A fitted model's guesses for known or invented materials (not simulated directly):

formula; symmetry; case; method; remark; result
MgAu/AlGaAs2(110) metal-semiconductor junction; -; -; ML-r2SCAN; -; interface energy 0.68 J/m²
Re3OsSr; P63mc; -; ML-PBEsol; -; shear modulus 62 GPa
NiSb2(010)/Ba2ZrO4(001) contact; -; -; ML-r2SCAN+rVV10 with HSE06 band edges; this method failed a lab check; electron barrier 2.19 eV
LaHCl2; P63/mmc; -; ML-r2SCAN+rVV10; -; hole mass 3.23 m_e
NaNiLaS3; Fdd2; -; ML-r2SCAN; -; formation energy -1.51 eV/atom
AgVO3; Pbcm; (010) surface, from the bulk band edges; ML-r2SCAN; -; ionization energy 7.05 eV
FrSc(SeO4)2; P-3; Se-on-Fr antisite defect (SeFr); ML-r2SCAN with HSE06 band edges; further charges may be stable; transition level above valence band (0/-1) 3.69 eV
Ti2Co9Bi6W; P6/mmm; -; ML-r2SCAN; -; plasma frequency 2.24 eV
CaLu2Sn2Mo2O12; C2; -; ML-r2SCAN; -; mean electron effective mass 3.7 m_e
Mg8PdY2; Immm; -; ML-r2SCAN; -; plasma frequency 3.73 eV
Ag3Pb4F12; Im-3; -; ML-r2SCAN; -; bulk modulus 59 GPa
Ta2WMo; P4/mmm; (201) surface; ML-r2SCAN; -; surface energy 3.29 J/m2
Sr4In21GaSn15; C2/m; -; ML-r2SCAN; -; estimated band gap 0.00 eV
Ca4MgCdSe2O12; P21/c; -; ML-r2SCAN; -; mean electron effective mass 0.53 m_e
amorphous Ta70S15Ti15 oxide; -; -; ML-r2SCAN with HSE06's shift; "a learned potential made the glass; this method failed a lab check"; estimated Tauc gap 4.41 eV
Nb5B6(010)/TiAlN2(001) [rock salt (100)] interface; -; -; ML-r2SCAN+rVV10; this method failed a lab check; work of separation 3.84 J/m²
VRuAs; F-43m; As-site O (O_As), growth conditions giving the lowest defect formation energy; ML-r2SCAN with HSE06 band edges; further charges may be stable; formation energy with Fermi level in mid gap 5.45 eV
TiRu7O16; Immm; vacancy-mediated O self-diffusion, path: the easiest; ML-r2SCAN on a learned potential's paths; -; migration barrier 1.42 eV
P4/mcc TaTe4(100) on P63mc ZnO(0001)B, fit 2; -; -; ML-r2SCAN+rVV10; this method failed a lab check; work of separation 0.64 J/m²
Ce3MgNi11Sb7; P4/mmm; -; ML-r2SCAN; -; bulk modulus 113 GPa
Mg5TlSi; P4/mmm; (001) surface; an ML model of the study of adsorption in HSE06 (starting from r2SCAN's structures); -; adsorption energy of H by HSE06 -0.26 eV
TiNi2Si2; I4/mmm; Si diffusing interstitially, path: the easiest; ML-r2SCAN on a learned potential's paths; -; migration barrier 0.85 eV
Cs2Se2; P63/mmc; -; ML-r2SCAN+rVV10; -; hole mass 2.21 m_e
Y12Mg3Pd5PtW; P4mm; -; ML-r2SCAN; -; estimated band gap 0.00 eV
Pt(001) on a Ta2Si(112) substrate; -; -; ML-r2SCAN+rVV10; this method failed a lab check; work of separation 5.48 J/m²
MoIrB; Pnma; -; ML-r2SCAN; -; shear modulus 158 GPa
amorphous 27.8Ta2O5–34.7ZrO2–26.4TiO2–11.1La2O3 (mol%); -; -; ML-r2SCAN+rVV10; a learned potential made the glass; Young's modulus 104 GPa
NiP/ZnTe(110) metal-semiconductor junction; -; -; ML-r2SCAN; -; interface energy 1.20 J/m²
cubic ZrO2(111)/Cu2ZnSnS4(100) heterointerface; -; -; ML-r2SCAN+rVV10 with HSE06 band edges; -; valence offset (film less substrate) -2.44 eV
Hg2TiGeP4; I-4; P vacancy; ML-r2SCAN with HSE06 band edges; further charges may be stable; transition level above valence band (0/-1) 0.65 eV
crystalline Ti3HfC4 on amorphous Al2O3; -; -; ML-r2SCAN; "a learned potential made the glass; this method failed a lab check"; effective work function 4.71 eV
Ba3MoP3; R-3; (0001) surface; ML-r2SCAN; -; surface energy 0.48 J/m2